formula & symmetry & functional & result \\
\hline
Y6CoBr10 & P42/m & ML-r2SCAN+rVV10 & effective mass (holes) 3.3 mₑ \\
C₁₀F₁₅N₃O₄ & Pc, no. 7 & ML-r2SCAN+rVV10 & effective mass (holes) 14.8 mₑ \\
Na₆Ca₄Ta₂In₂O₁₅ & I4̄m2, no. 119 & ML-DFT (r2SCAN) & effective mass (holes) 2.44 mₑ \\
K₅CuSn₃Te₈Se₆ & F4̄3m, no. 216 & ML-DFT (r2SCAN) & effective mass (holes) 1.62 mₑ \\
K6Na2Si3GeAs8 & P63mc & ML-HSE06 with spin-orbit coupling where it matters, averaged at 300 K, over all directions & ⟨m_h*⟩ (HSE06) 0.92 mₑ \\
LaScCS & P6₃mc, no. 186 & ML-DFT (r2SCAN) & effective mass (holes) 0.72 mₑ \\
La₂H₁₂C₁₅O₂ & P2₁, no. 4 & ML-r2SCAN+rVV10 & effective mass (holes) 4.0 mₑ \\
Cu3TaTe3S & R3m & ML-DFT (r2SCAN) & effective mass (holes) 0.51 mₑ \\
C₂₂H₁₆F₆N₄O₈Te₂U & P1̄, no. 2 & ML-r2SCAN+rVV10 & effective mass (holes) 8.4 mₑ \\
C₁₀H₆N₂O₄S & P1̄, no. 2 & ML-r2SCAN+rVV10 & effective mass (holes) 6.2 mₑ \\
NaCuVF₇ & C2/c, no. 15 & ML-r2SCAN+U+rVV10 & effective mass (holes) 13.6 mₑ \\
La₂ZnZrO₆ & P2₁/c, no. 14 & ML-r2SCAN+rVV10 & effective mass (holes) 1.62 mₑ \\
CrNb(PO₄)₂(SO₄) & Cc, no. 9 & ML-DFT (r2SCAN) & effective mass (holes) 8.4 mₑ \\
ZrPuO₄ & P2₁/c, no. 14 & ML-r2SCAN+U & effective mass (holes) 5.9 mₑ \\
Sr₈Fe₈O₂₁ & P1, no. 1 & ML-r2SCAN+U & effective mass (holes) 3.6 mₑ \\
TlBTe₂ & R3̄m, no. 166 & ML-r2SCAN, averaged at 300 K, over all directions & average effective mass of holes 0.44 mₑ \\